Machine-learning estimates, not calculations

Compound	Theory	Remark	Interfacial work of separation [J/m2]
tetragonal TiSb2(110)/cubic Ta(110) junction	ML-r2SCAN+rVV10	-	3.41
tetragonal TaMoN(001)/cubic LiAlSi(100) junction	ML-r2SCAN+rVV10	this method failed a lab check: work of separation	1.66
orthorhombic ZrGe(110)/orthorhombic NdRhO3(100) junction	ML-r2SCAN+rVV10	this method failed a lab check: work of separation	3.49
Fm-3m Rh2P(100) on P63/mmc Re(0001)	ML-r2SCAN+rVV10	-	5.39
rhombohedral Sb(0001)/rhombohedral BaSnF6(11-20) junction	ML-r2SCAN+rVV10	this method failed a lab check: work of separation	0.27
C2/m CuAl(10-1) on Cmc21 MoP2(010)	ML-r2SCAN+rVV10	-	1.76
hexagonal Pm(0001)/cubic TiRe(100) junction	ML-r2SCAN+rVV10	-	3.77
cubic ScS(100)/hexagonal AlN(11-20) junction	ML-r2SCAN+rVV10	this method failed a lab check: work of separation	2.36
cubic TmMg(110)/cubic Si(100) junction	ML-r2SCAN+rVV10	this method failed a lab check: work of separation	2.76
cubic Rh(110)/tetragonal In(110) junction	ML-r2SCAN+rVV10	-	3.55
Pm-3m NdHg(110) on Pm-3m RuAl(111)	ML-r2SCAN+rVV10	-	3.67
rhombohedral MoB2(10-14)/orthorhombic CoB(001) junction	ML-r2SCAN+rVV10	-	4.38